Rough figures, taken from calculations and perturbed at random

Task: estimate the approximate r2SCAN result for the -4 state of Be on the Al site paired with a Al vacancy in Al2O3 (corundum) (remark: The guest and the vacancy have formal charges of one sign, so they may repel, and be kept together only by the definition).
Answer: hopping barrier for long-range diffusion (within the (0 0 1) plane) 2.18 eV